# Output of a DFT surrogate for materials that may not exist (not calculations)

Calculations on Br3 Cl6 Na4 Rb1 Tl4 (space group Immm) with ML-HSE06 yield a predicted minimum direct band gap with spin-orbit coupling of 3.65 eV.
With ML-HSE06, we obtain for Cd1 Hf1 Te3 (space group Cmc2₁) a predicted minimum direct band gap with spin-orbit coupling of 0.81 eV.
Calculations on Sm3Au3Sb4 (space group I-43d) with ML-r2SCAN (remark: 4f levels left out) yield a predicted minimum direct band gap with spin-orbit coupling of 0.76 eV.
Calculations on O6 V2 Zn1 (space group Pbca) with ML-HSE06 yield a predicted minimum direct band gap with spin-orbit coupling of 3.62 eV.
Calculations on Cl9 Cs3 Cu2 Hg1 Na2 (space group P1̄) with ML-HSE06 yield a predicted minimum direct band gap with spin-orbit coupling of 2.31 eV.
Calculations on B1 F3 H3 N1 (space group Aem2) with ML-GW (G0W0@r²SCAN) yield a predicted minimum direct band gap with spin-orbit coupling of 9.07 eV.
Calculations on Li1 O8 W2 Y1 (space group Amm2) with ML-r2SCAN yield a predicted minimum direct band gap with spin-orbit coupling of 3.68 eV.
Calculations on Al1 Cd1 Ga1 Se2 Te2 (space group P1) with ML-HSE06 yield a predicted minimum direct band gap with spin-orbit coupling of 2.20 eV.
With ML-r2SCAN, we obtain for Al5O6(AsO4) (space group P2/m) a predicted minimum direct band gap with spin-orbit coupling of 4.16 eV.
Calculations on PbAuBiO4 (space group P2/c) with ML-r2SCAN yield a predicted minimum direct band gap with spin-orbit coupling of 1.43 eV.
Calculations on Cd2 F7 Rb3 (space group Pcca) with ML-HSE06 yield a predicted minimum direct band gap with spin-orbit coupling of 5.95 eV.
With ML-HSE06, we obtain for La4O4Te3 (space group Amm2) a predicted minimum direct band gap with spin-orbit coupling of 1.29 eV.
With ML-HSE06, we obtain for Ba2 Mn5 Se8 Tl2 (space group P3) a predicted minimum direct band gap with spin-orbit coupling of 2.25 eV.
Calculations on H2 Hf1 Te1 (space group R3m) with ML-HSE06 yield a predicted minimum direct band gap with spin-orbit coupling of 0.99 eV.
With ML-r²SCAN+rVV10, we obtain for Cd2 Po1 Te1 (space group R3m) a predicted minimum direct band gap with spin-orbit coupling of 0.07 eV.
Calculations on TbSbS3 (space group P21/m) with ML-r²SCAN+rVV10 (remark: 4f levels left out) yield a predicted minimum direct band gap with spin-orbit coupling of 1.13 eV.
With ML-r2SCAN, we obtain for KPb2IO6 (space group P21/c) a predicted minimum direct band gap with spin-orbit coupling of 3.33 eV.
With ML-HSE06, we obtain for Ag1 Sb1 Se3 (space group C2/m) a predicted minimum direct band gap with spin-orbit coupling of 0.54 eV.
Calculations on Cl1 Rb1 Se2 Th1 (space group P2₁/m) with ML-r²SCAN+rVV10 yield a predicted minimum direct band gap with spin-orbit coupling of 2.91 eV.
With ML-r²SCAN+rVV10, we obtain for Bi1 Ca1 Tl1 (space group P3m1) a predicted minimum direct band gap with spin-orbit coupling of 0.34 eV.
Calculations on Br1 Cl1 I1 O1 Ta1 (space group C2/m) with ML-r²SCAN+rVV10 yield a predicted minimum direct band gap with spin-orbit coupling of 1.65 eV.
Calculations on Cs1 O6 Pa1 W1 (space group Imma) with ML-HSE06 yield a predicted minimum direct band gap with spin-orbit coupling of 3.43 eV.
Calculations on C₁₀H₁₂N₂O₁₁S₂Te (space group P1̄) with ML-HSE06 yield a predicted minimum direct band gap with spin-orbit coupling of 3.73 eV.
With ML-HSE06, we obtain for Na4 S5 W1 (space group P1̄) a predicted minimum direct band gap with spin-orbit coupling of 2.02 eV.